Surrogate-model predictions for materials that may not exist:

ML-r2SCAN meta-GGA predicts that Cu at infinite dilution in molybdenum has a ΔH_sol (elemental solute reference) of 1.12 eV.
ML-r²SCAN with hybrid band edges predicts that amorphous Y0.9Si0.1N1.03 on GaN (remark: a learned potential made the glass; this method failed a lab check) has a conduction band offset (CBO, barrier for electrons) of 0.26 eV.